{"compound": "Bi3InTe6", "space_group": "Cmc21, no. 36", "system": "(010) face", "method": "ML-r²SCAN+rVV10", "surface energy [J m-2]": 0.30}
{"compound": "cubic ScF3(110) on top of orthorhombic LaCrO3(001)", "method": "ML-r²SCAN+rVV10", "remark": "this method failed a lab check", "ideal work of separation [J m-2]": 2.42}
{"compound": "Cu4MnSi2Se7", "space_group": "P-4m2, no. 115", "method": "ML-r2SCAN meta-GGA", "electron band mass [m_0]": 0.45}
{"compound": "MnNb2Cd2PbS9", "space_group": "Cmm2", "method": "ML-r²SCAN and r²SCAN+rVV10", "electronic contribution to the dielectric constant": 9.9}
{"compound": "Ta3Be3N", "space_group": "Fd-3m, no. 227", "system": "neutral point defect V_Be, Be-rich", "method": "ML-r2SCAN meta-GGA", "ΔEf [eV]": 2.04}
{"compound": "Sb2Te2S", "space_group": "Pnma, no. 62", "method": "ML-HSE06 hybrid DFT", "electronic contribution to the dielectric constant": 23.8}
{"compound": "CsYCoSe3", "space_group": "Cmcm, no. 63", "system": "(112) face", "method": "ML-r2SCAN meta-GGA", "surface energy [J m-2]": 0.38}
{"compound": "Ag2CdGeTeSe3", "space_group": "Cm, no. 8", "system": "point defect N_Ge, in the growth that favours it most", "method": "ML-r²SCAN+rVV10 with HSE06 band edges", "remark": "further charges may be stable", "defect formation energy at mid-gap [eV]": 3.51}
{"compound": "amorphous SiO2/HfO2 with a mixed-oxide dipole layer (75% Ce, 25% In)", "method": "ML-r2SCAN meta-GGA", "remark": "a learned potential made the glass; this method failed a lab check; the HfO2 is largely crystalline", "threshold voltage shift ΔVth [V]": -0.422}
{"compound": "monoclinic SrGeO3(100)/tetragonal BaTe2(101) heterojunction, coincidence cell 2", "method": "ML-r²SCAN+rVV10 with HSE06 band edges", "VBO (film − the substrate) [eV]": -3.53}
{"compound": "Ac2AgSbSe5", "space_group": "Pnma, no. 62", "method": "ML-r²SCAN+rVV10", "E_f [eV atom⁻¹]": -1.42}
{"compound": "ScMg5Ag6", "space_group": "Immm", "method": "ML-r2SCAN meta-GGA", "compression modulus [GPa]": 72}
{"compound": "Nb12Fe6Pd", "space_group": "Im-3", "method": "ML-r2SCAN meta-GGA", "G [GPa]": 63}
{"compound": "NiRuSbO6", "space_group": "P42nm", "method": "ML-r²SCAN+U", "G [GPa]": 97}
{"compound": "Y2MgHfS6", "space_group": "P21/c, no. 14", "system": "point defect Hf_Y", "method": "ML-r²SCAN with HSE06 band edges", "remark": "further charges may be stable", "(+1/0) defect level above the top of the valence band [eV]": 2.45}
{"compound": "1L-MoS2 supported on Y(0001)", "method": "ML-r²SCAN+rVV10", "ideal work of separation (unrelaxed) [J m-2]": 2.11}
{"compound": "Sr3(BO3)(PO4)", "space_group": "Pna21, no. 33", "method": "ML-r2SCAN meta-GGA", "valence-band hole effective mass [m_0]": 11.2}
{"compound": "glassy H5Si95 (mass density 2.588 g cm⁻³)", "method": "ML-r²SCAN+rVV10", "remark": "a learned potential made the glass", "formation energy [eV atom⁻¹]": 0.27}
{"compound": "La3AgO2", "space_group": "Immm, no. 71", "method": "ML-r²SCAN+rVV10", "E_f [eV atom⁻¹]": -2.10}
{"compound": "CuPt", "space_group": "P4/mmm, no. 123", "system": "(100) face", "method": "ML-r2SCAN meta-GGA", "work function Φ [eV]": 4.94}
{"compound": "BaSr2PdBO2N", "space_group": "P4/nmm, no. 129", "system": "(102) face", "method": "ML-r²SCAN+rVV10", "surface energy [J m-2]": 0.87}
{"compound": "glassy Ge15Se51S34 (at.%)", "method": "ML-r²SCAN+rVV10", "remark": "a learned potential made the glass", "Young's modulus of elasticity [GPa]": 11.4}
{"compound": "Y2Cr2SeO12", "space_group": "P21/c", "method": "ML-HSE06 hybrid DFT", "electronic contribution to the dielectric constant": 3.38}
{"compound": "MgFeH4", "space_group": "C2/c", "system": "neutral H vacancy, H-rich", "method": "ML-r²SCAN+U", "ΔEf [eV]": 1.10}